These calculated values have been blurred a little, so none is exact

{"compound": "β-Si3N4", "space_group": "P63/m", "system": "Al on Si's site next to interstitial O", "method": "approximate HSE06", "complex binding energy (energy cost of separating the pair) for (Al_Si-O_i)^+ from Al_Si^0 + O_i^+ [eV]": 0.53}
{"compound": "zinc blende ZnS", "system": "V_Zn–V_Zn pair", "method": "approximate HSE06", "remark": "v_Zn–v_Zn can rearrange into a lower defect", "complex binding energy (energy cost of separating the pair) for E_F = E_v + E_g/2 [eV]": -0.54}
{"compound": "c-diindium trioxide", "system": "Si_In–O_i pair", "method": "approximate HSE06", "complex binding energy (energy cost of separating the pair) for (Si_In-O_i)^- from Si_In^+ + O_i^2- [eV]": 1.52}
{"compound": "cubic boron nitride", "system": "O_N–Si_B pair", "method": "approximate HSE06", "complex binding energy (energy cost of separating the pair) for (O_N-Si_B)^2+ from O_N^+ + Si_B^+ [eV]": -1.13}
{"compound": "α-quartz silicon(IV) oxide", "space_group": "P3221", "system": "Al_Si–Hf_Si pair", "method": "approximate HSE06", "remark": "the host may rearrange around Al_Si–Hf_Si(+1)", "complex binding energy (energy cost of separating the pair) for p-type limit, E_F = E_v [eV]": 0.04}
{"compound": "hexagonal lanthanum sesquioxide", "space_group": "P-3m1", "system": "Hf_La–V_O pair", "method": "approximate HSE06", "remark": "a level of Hf_La(0) may be missing", "complex binding energy (energy cost of separating the pair) for neutral pair from neutral constituents [eV]": 0.34}
{"compound": "wurtzite GaN", "space_group": "P63mc", "system": "F on N's site next to Zn on Ga's site", "method": "approximate HSE06", "complex binding energy (energy cost of separating the pair) for neutral pair from neutral constituents [eV]": 3.5}
{"compound": "zinc monoxide", "system": "Na_Zn–S_O pair", "method": "approximate HSE06", "remark": "a level of Na_Zn may be missing; the host may rearrange around S_O(+2)", "complex binding energy (energy cost of separating the pair) for (Na_Zn-S_O)^+ from Na_Zn^- + S_O^2+ [eV]": 1.56}
{"compound": "monoclinic gallium sesquioxide", "system": "S_O–Zr_Ga pair", "method": "approximate HSE06", "remark": "S_O–Zr_Ga(+5) may not be converged; the host may rearrange around S_O–Zr_Ga(+5); S_O(+4) may not be converged; the host may rearrange around S_O(+4)", "complex binding energy (energy cost of separating the pair) for (S_O-Zr_Ga)^5+ from S_O^4+ + Zr_Ga^+ [eV]": -1.23}
{"compound": "hafnium(IV) silicate", "space_group": "I41/amd", "system": "B_Si–V_O pair", "method": "approximate HSE06", "complex binding energy (energy cost of separating the pair) for neutral pair from neutral constituents [eV]": 3.92}
{"compound": "monoclinic hafnium(IV) oxide", "space_group": "P21/c", "system": "In_Hf–La_Hf pair", "method": "approximate HSE06", "remark": "the host may rearrange around In_Hf–La_Hf(+2); the host may rearrange around In_Hf(+1); the host may rearrange around La_Hf(+1)", "complex binding energy (energy cost of separating the pair) for (In_Hf-La_Hf)^2+ from In_Hf^+ + La_Hf^+ [eV]": 0.79}
{"compound": "zinc-blende SiGe", "space_group": "F-43m", "system": "Sn on Ge's site next to a vacancy of Si, an ordered alloy", "method": "approximate HSE06", "remark": "Sn_Ge(0) can rearrange into a lower defect", "complex binding energy (energy cost of separating the pair) for (Sn_Ge-V_Si)^0 from Sn_Ge^0 + V_Si^0 [eV]": 0.91}
{"compound": "elemental silicon", "system": "Au_Si–Mn_i pair", "method": "approximate HSE06", "complex binding energy (energy cost of separating the pair) for neutral pair from neutral constituents [eV]": 1.7}
{"compound": "ordered Hf0.5Zr0.5O2", "space_group": "Pc", "system": "La_Zr–Ta_Hf pair, an ordered alloy", "method": "approximate HSE06", "remark": "some electrons of La_Zr–Ta_Hf(-4) may be the host's own; some electrons of Ta_Hf(-3) may be the host's own", "complex binding energy (energy cost of separating the pair) for (La_Zr-Ta_Hf)^4- from La_Zr^- + Ta_Hf^3- [eV]": 0.69}
{"compound": "gallium(III) antimonide", "system": "Si_Sb–V_Sb pair", "method": "approximate HSE06", "remark": "Si_Sb–v_Sb(-2) can rearrange into a lower defect; the host may rearrange around Si_Sb–v_Sb(-2); Si_Sb–v_Sb can rearrange into a lower defect; v_Sb(-1) can rearrange into a lower defect; v_Sb can rearrange into a lower defect", "complex binding energy (energy cost of separating the pair) for (Si_Sb-V_Sb)^2- from Si_Sb^- + V_Sb^- [eV]": 0.42}
{"compound": "2H-MoS2", "space_group": "P63/mmc", "system": "N on S's site next to O on S's site", "method": "approximate HSE06", "remark": "N_S–O_S(0) has its parts in two layers", "complex binding energy (energy cost of separating the pair) for (N_S-O_S)^0 from N_S^0 + O_S^0 [eV]": -0.02}